| Compound | Symmetry | Functional | ΔE to next CB (same spin) [eV] |
|---|---|---|---|
| O9 Te1 V3 | Cc, No. 9 | ML-r²SCAN+U | 0.1 |
| Mn1 Na2 O8 Si3 | P1, No. 1 | ML-r²SCAN+U | 1.8 |
| Fe1 Hg1 O6 Si2 | C2/c, No. 15 | ML-r²SCAN+U | 0.8 |
| Ho1 Na1 Ni1 Se3 | Cmcm, No. 63 | ML-r²SCAN+U | 0.0 |